Learned estimates of DFT results for known or invented materials (not first-principles results).

According to ML-r2SCAN, Sc2Mg2Sn3Ga (space group P-4m2) has a states at Fermi level with spin-orbit coupling of 0.398 per eV per atom.

According to ML-r2SCAN+rVV10, BaBi6Li2Ni3 (space group Cm) has a states at Fermi level with spin-orbit coupling of 0.446 per eV per atom.

According to ML-r2SCAN, Pd2YZn9 (space group I-43m) has a states at Fermi level with spin-orbit coupling of 0.337 per eV per atom.

At the ML-r2SCAN level, RhSc6Zn2 (space group Immm) shows a states at Fermi level with spin-orbit coupling of 0.78 per eV per atom.

At the ML-r2SCAN level, Ir3Ni3P2 (space group P2/m) shows a states at Fermi level with spin-orbit coupling of 0.597 per eV per atom.

According to ML-r2SCAN, AgAl2Zn6 (space group C2/m) has a states at Fermi level with spin-orbit coupling of 0.218 per eV per atom.

According to ML-r2SCAN, TaTi2Zr (space group P4/mmm) has a states at Fermi level with spin-orbit coupling of 0.94 per eV per atom.

According to ML-r2SCAN, La2Pt3InAl4 (space group P-4m2) has a states at Fermi level with spin-orbit coupling of 0.573 per eV per atom.

According to ML-r2SCAN, Mg4Pd2Zn (space group P4/mmm) has a states at Fermi level with spin-orbit coupling of 0.346 per eV per atom.

At the ML-r2SCAN+rVV10 level, PdSe2 (space group Pnnm) shows a states at Fermi level with spin-orbit coupling of 0.562 per eV per atom.

At the ML-r2SCAN level, Y4Sc8Si6GeRh2 (space group P3) shows a states at Fermi level with spin-orbit coupling of 0.463 per eV per atom.

At the ML-r2SCAN level, AlCo6Ga5 (space group Cmmm) shows a states at Fermi level with spin-orbit coupling of 0.295 per eV per atom.